These calculated values have been blurred a little, so none is exact.

For reference, the approximate HSE06 3D migration barrier for O interstitial migration in zinc-blende ZnS (charge state 0) is about 1.84 eV.
For interstitial chlorine at the interface of Si$_{0.75}$Ge$_{0.25}$ grown on (110)-oriented silicon (at a coverage of 1.19 × 10¹⁴ atoms cm⁻²) (remark: the alloy is an ordered stand-in), we find the approximate HSE06 segregation energy from bulk Si$_{0.75}$Ge$_{0.25}$ to be -0.1 eV.
If you need the ΔE$_{seg}$ (deepest site) for W-doped Ni at 700 K, approximate r2SCAN gives about -0.20 eV.
The predicted valence band lineup (bottom layer measured from the top layer) for PtTeSe on PdSe2 (remark: this method failed a lab check: barrier for holes), using approximate r2SCAN+rVV10 with HSE06 band edges, is about 0.1 eV.
The entry for Fe in place of Al or In at the interface of In0.5Al0.5As on InP(001) (1.43×10¹⁴ per cm²) records the approximate r2SCAN energy of partitioning from InP into In$_{0.5}$Al$_{0.5}$As as 0.1 eV.
Turning to the orthorhombic YF$_{3}$(111)/cubic ScAuSn(110) interface, the approximate r2SCAN+rVV10 with HSE06 band edges conduction band lineup (film measured from the substrate) amounts to 2.79 eV.
Within the approximate HSE06 approximation, the metastable (4+/3+) thermodynamic transition level below the conduction band edge for N on O's site in ZrSiO4 (I41/amd) (remark: the host may rearrange around N_O(+4)) takes the value 4.86 eV.
For a system consisting of Cu interstitial migration in hexagonal lanthanum oxide (charge state +1), the approximate r2SCAN 3D migration energy E$_{m}$ (upper bound) is about 0.73 eV.
